Approximate values from a learned model for materials that may not exist (not simulated directly)

With ML-DFT (r2SCAN), we obtain for a-SiO2/(Ce,Yb)O_x/a-HfO2 (Ce:Yb = 50:50 in the interlayer) (remark: a learned potential made the glass; this method failed a lab check; the HfO2 is largely crystalline) a V_t shift of -0.345 V.
Calculations on Zn4Ga9B2Pd3 in Pm with ML-DFT (r2SCAN) yield a shear modulus of elasticity of 41.2 GPa.
With ML-HSE06 + SOC, we obtain for In0.875Ga0.125As/In0.125Ga0.875As0.3125Sb0.6875 on Al0.875Ga0.125Sb(110) (remark: this method failed a lab check) a conduction band offset ΔE_c (positive if lower in the first layer) of 0.48 eV.
With ML-r²SCAN+rVV10 with HSE06 band edges, we obtain for Cmcm SnSe(010) on P6_3mc BeO(10-10) a valence band offset ΔE_v (positive if lower in the substrate) of 4.18 eV.
With ML-DFT (r2SCAN), we obtain for the nickel indium phosphide Ni8In2P in P4/mmm an enthalpy of formation of -0.20 eV atom⁻¹.
Calculations on intermetallic Ba4In7Ga7Pd2 in P4mm with ML-DFT (r2SCAN) yield a bulk modulus B_0 of 51.1 GPa.
With ML-DFT (r2SCAN), we obtain for non-crystalline B3Mo39N17Zr41 (remark: a learned potential made the glass; the modulus is about 15% above a fully relaxed glass's) a Young's modulus of elasticity of 141 GPa.
With ML-DFT (r2SCAN), we obtain for a (112)-oriented surface of yttrium disilicide in I4_1/amd a work function of 4.01 eV.
Calculations on amorphous N45Al55 at 2.551 g/cm³ with ML-r²SCAN+rVV10 (remark: a learned potential made the glass) yield a formation energy relative to the pure elements of -1.27 eV atom⁻¹.
Calculations on a neutral Y vacancy in yttrium orthoaluminate in R3c (Y-rich chemical potentials) with ML-DFT (r2SCAN) yield a defect formation enthalpy ΔH_f of 13.87 eV.
With ML-DFT (r2SCAN), we obtain for a (112)-oriented surface of intermetallic Ti3Al2Os2Pd in Pmmm a work function of 4.53 eV.
With ML-DFT (r2SCAN), we obtain for Y2Co3IrGe4 in P-4m2 a plasma frequency ω_p of 3.43 eV.